Approximate values: calculated results with some random noise added.

For the complex formed by substitutional Mg on the Ti site and substitutional Ga on the Ti site in rutile (TiO2) (remark: sensitive to the host's soft mode), the metastable transition level ε(-/2-) measured from the VBM at the approximate HSE06 level of theory is about -0.1 eV.
For a system consisting of the complex formed by substitutional N on the O site and substitutional Li on the Zn site in InGaZnO4 (P2/m, #10, compositionally ordered alloy), the approximate PBE0 transition level ε(-/2-) measured from the VBM is 3.3 eV.
Approximate HSE06 predicts the pairing energy for neutral pair from neutral constituents (positive if bound) for the complex formed by a substitutional Pt dopant and a substitutional Ge dopant in diamond cubic Si (Fd-3m, #227) to be 0.5 eV.
For the CBO (CdBr2 relative to YOI) of 1L-CdBr2/1L-YOI, approximate r2SCAN+rVV10 with HSE06 band edges yields -1.19 eV.
System: substitutional B on the Ga or In site at the In0.25Ga0.75N/GaN(0001) heterointerface (2.85·10¹⁴ at./cm²); functional: approximate r²SCAN; segregation energy from bulk GaN: about -0.7 eV.
When the complex formed by a missing Si atom and substitutional F on the O site in sinoite (Si2N2O) (remark: the host may rearrange around F_O–v_Si(+1); v_Si can rearrange into a lower defect) is treated with approximate PBE0, the pairing energy for (F(O)-v(Si))^{•} from F(O)^{•} + v(Si)^{×} (positive if bound) is 3.1 eV.
Density functional theory with approximate HSE06 (VASP, unrelaxed, k points: 4) puts the electron Schottky barrier shift ΔφBn for P at film void site 2 (neighbors Ti ×3, Si ×5) in a-Ti0.50Si0.50/Si contact stack sample #23 at about -0.06 eV.
